Estimated by a model fitted to DFT

[surrogate r²SCAN+rVV10] interface between Pd(001) and Mo-terminated Mo3Si(110) (A15 type) (remark: this method has passed no lab check, and failed one on pairs that react): ideal work of separation = 4.7 J/m²
[surrogate r²SCAN+rVV10] P-6m2 MoP(10-10) on Pm-3m ThRh3(110): ideal work of separation = 4.2 J/m²
[surrogate r²SCAN+rVV10] Yb(111)/NbIr(110): ideal work of separation = 2.7 J/m²
[surrogate r²SCAN+rVV10] ZnO(10-10)/CaCrO4(110): ideal work of separation = 0.7 J/m²
[surrogate r²SCAN+rVV10] K2PdCl4(111)/AgBr(100): ideal work of separation = 0.3 J/m²
[surrogate r²SCAN+rVV10] interface between Ir(111) and NaF(110) (rock salt type) (remark: this method failed a lab check: a work of adhesion's change between two substrates): ideal work of separation = 0.6 J/m²
[surrogate r²SCAN+rVV10] PtIn2(110)/HoTe(100): ideal work of separation = 1.4 J/m²
[surrogate r²SCAN+rVV10] P4132 Mo3Al2C(110) on Pm-3m ZrRh3(110): ideal work of separation = 5 J/m²
[surrogate r²SCAN+rVV10] interface between Sn(100) and NaTaO3(001) (orthorhombic perovskite type) (remark: this method failed a lab check: a work of adhesion's change between two substrates): ideal work of separation = 0.5 J/m²
[surrogate r²SCAN+rVV10] Fm-3m Ir2P(111) on R-3m CdCN2(01-12) (remark: this method failed a lab check: work of separation): ideal work of separation = 1.1 J/m²
[surrogate r²SCAN+rVV10] I-43d Sc4C3(110) on Fm-3m RbH(110): ideal work of separation = 1.2 J/m²
[surrogate r²SCAN+rVV10] Y3Ge4(001)/TiRe(111): ideal work of separation = 3.8 J/m²
[surrogate r²SCAN+rVV10] RuO2(110)/SrTiO3(100) (remark: this method failed a lab check: work of separation): ideal work of separation = 1.6 J/m²
[surrogate r²SCAN+rVV10] OsAl2(101)/MgSe2(110): ideal work of separation = 2.4 J/m²
[surrogate r²SCAN+rVV10] YGe(111)/SnO(001) (remark: this method failed a lab check: work of separation): ideal work of separation = 0.6 J/m²
[surrogate r²SCAN+rVV10] Nb(110)/ZnSiN2(120) (remark: this method failed a lab check: work of separation): ideal work of separation = 3.1 J/m²